Estimated by a model fitted to DFT

With ML-estimated r²SCAN+rVV10, we obtain for P-3m1 Mg3Nb6O11(0001) on C2/c GdNbO4(110) a work of interfacial separation of 2 J m-2.
With ML-estimated r²SCAN+rVV10, we obtain for Cmcm ZrGe2(010) on P-3m1 MgCl2(0001) (remark: this method failed a lab check: work of separation) a work of interfacial separation of 0.2 J m-2.
Calculations on hexagonal Dy (0001) grown on trigonal PtSe2 (0001) with ML-estimated r²SCAN+rVV10 yield a work of interfacial separation of 2.5 J m-2.
Calculations on fcc Al (100) grown on L12 ScRh3 (110) with ML-estimated r²SCAN+rVV10 yield a work of interfacial separation of 5.2 J m-2.
With ML-estimated r²SCAN+rVV10, we obtain for fcc Al (111) grown on monoclinic ZrTe3 (001) a work of interfacial separation of 0.7 J m-2.
With ML-estimated r²SCAN+rVV10, we obtain for orthorhombic BaSiN2 (010) grown on rhombohedral LaAlO3 (11-20) a work of interfacial separation of 0.7 J m-2.
With ML-estimated r²SCAN+rVV10, we obtain for monoclinic ZrSe3 (001) grown on palmierite-type Sr3V2O8 (01-12) a work of interfacial separation of 0.3 J m-2.
Calculations on tetragonal TiGa3 (001) grown on orthorhombic YGe (001) with ML-estimated r²SCAN+rVV10 yield a work of interfacial separation of 2.1 J m-2.
With ML-estimated r²SCAN+rVV10, we obtain for orthorhombic Na2PtO2 (011) grown on wurtz-stannite Cu2ZnSiS4 (110) a work of interfacial separation of 0.5 J m-2.
Calculations on cubic AuZn (100) grown on cubic GaAs (100) with ML-estimated r²SCAN+rVV10 (remark: this method failed a lab check: work of separation) yield a work of interfacial separation of 1.6 J m-2.
With ML-estimated r²SCAN+rVV10, we obtain for Pt (001) on a BaO-ended cubic perovskite-structured BaTiO3 (001) substrate (remark: this method failed a lab check: a work of adhesion's change between two substrates) a work of separation (WoS) of 0.9 J m-2.
With ML-estimated r²SCAN+rVV10, we obtain for orthorhombic SrSn (111) grown on orthorhombic Pt2Ge3 (100) a work of interfacial separation of 2.1 J m-2.
Calculations on tetragonal CrO2 (100) grown on fcc Rh (110) with ML-estimated r²SCAN+rVV10 yield a work of interfacial separation of 2.2 J m-2.
Calculations on Pbca ZnAs(100) on F-43m BeSe(110) with ML-estimated r²SCAN+rVV10 yield a work of interfacial separation of 0.4 J m-2.
With ML-estimated r²SCAN+rVV10, we obtain for fcc Pt (110) grown on cubic TaIr3 (110) a work of interfacial separation of 6.9 J m-2.
Calculations on Fd-3m Si(110) on R-3c TeO3(01-12) with ML-estimated r²SCAN+rVV10 yield a work of interfacial separation of 4.6 J m-2.
With ML-estimated r²SCAN+rVV10, we obtain for Fm-3m MgO(100) on C2/m HgCdO2(11-1) a work of interfacial separation of 0.9 J m-2.
Calculations on rhombohedral LaCuO3 (01-12) grown on cubic CsPbF3 (100) with ML-estimated r²SCAN+rVV10 (remark: this method failed a lab check: work of separation) yield a work of interfacial separation of 1 J m-2.
Calculations on TaN (10-10) (P-6m2) grown on bcc Cr (111) with ML-estimated r²SCAN+rVV10 yield a work of interfacial separation of 3.3 J m-2.
Calculations on orthorhombic Sb2S3 (100) grown on tetragonal SnO (001) with ML-estimated r²SCAN+rVV10 yield a work of interfacial separation of 0.3 J m-2.
Calculations on Fm-3m Ca(100) on Fm-3m HoS(100) with ML-estimated r²SCAN+rVV10 yield a work of interfacial separation of 1.3 J m-2.
Calculations on cubic Ir (110) grown on orthorhombic MoO3 (100) with ML-estimated r²SCAN+rVV10 (remark: this method failed a lab check: work of separation) yield a work of interfacial separation of 1.7 J m-2.
Calculations on R-3c Al2O3(0001) on P63mc CuI(10-10) with ML-estimated r²SCAN+rVV10 yield a work of interfacial separation of 0.6 J m-2.
Calculations on Pm-3m MgPd(111) on Fm-3m K2SnCl6(111) with ML-estimated r²SCAN+rVV10 (remark: this method failed a lab check: work of separation) yield a work of interfacial separation of 1.3 J m-2.